Values estimated by a neural network for real and hypothetical materials (not simulated directly)

At the ML-DFT (r2SCAN) level, H₂O₂ (P6̄2m) shows a high-frequency dielectric constant ε∞ of 2.43. According to ML-DFT (r2SCAN), Mg11Zn4GeTe16 (I-42m) has an electronic dielectric permittivity εel (r2SCAN meta-GGA) of 6.04. At the ML-hybrid DFT (HSE06) level, YSr₂As₂Se₂S₆ (R3) shows a high-frequency dielectric constant ε∞ of 5.42. At the ML-DFT (r2SCAN) level, Ni₂TeO₆ (P312) shows a high-frequency dielectric constant ε∞ of 8.3. According to ML-r2SCAN and r2SCAN+rVV10, Sc₄Rb₆Ge₃S₁₅ (Ima2) has a high-frequency dielectric constant ε∞ of 4.63. At the ML-hybrid DFT (HSE06) level, Sr₄GeP₄ (P4̄3n) shows a high-frequency dielectric constant ε∞ of 7.30. At the ML-DFT (r2SCAN) level, Zr₂Lu₂BaO₈ (C2/c) shows an electronic dielectric permittivity εel (r2SCAN meta-GGA) of 4.11. According to ML-DFT (r2SCAN), AlLaS₃ (P4/n) has a high-frequency dielectric constant ε∞ of 5.82. According to ML-hybrid DFT (HSE06), AlF3 (P4/mbm) has a high-frequency dielectric constant ε∞ of 1.86. According to ML-HSEsol, CdMgP4 (P41) has a high-frequency dielectric constant ε∞ of 7.41. According to ML-r2SCAN and HSE06, VAg₂LiO₄ (Pna2₁) has a high-frequency dielectric constant ε∞ of 4.13. At the ML-hybrid DFT (HSE06) level, Cs₅Sb₈ (P2₁/c) shows a high-frequency dielectric constant ε∞ of 6.75.